Output of a DFT surrogate for materials that may not exist (not first-principles results):

Calculations on tetragonal Sr5Sc2BiRhAu3 [P4/mmm] with ML-r2SCAN yield a plasma energy ħω_p of 2.74 eV.

Calculations on La4NiRh2 [P2/m] with ML-r2SCAN yield a plasma energy ħω_p of 3.04 eV.

With ML-r2SCAN, we obtain for rhombohedral MgRh2Cu4 [R-3m] a plasma energy ħω_p of 4.82 eV.

With ML-r2SCAN, we obtain for monoclinic Ti2Sn2PH2Pd6 [P2_1/m] a plasma energy ħω_p of 2.72 eV.

With ML-r2SCAN, we obtain for Zr16O7N17 [P1] a plasma energy ħω_p of 1.16 eV.

Calculations on YAsF [R3m] with ML-r2SCAN+rVV10, from the Fermi surface yield a ⟨ωp⟩ of 2.35 eV.

With ML-r2SCAN, we obtain for Hf4C2As [P3] a plasma energy ħω_p of 2.52 eV.

Calculations on monoclinic YErTi3MnO2 [P2] with ML-r2SCAN yield a plasma energy ħω_p of 1.84 eV.